Task: estimate the ML-r²SCAN result for NbInSn (P21/c).
Answer: formation enthalpy -0.08 eV/atom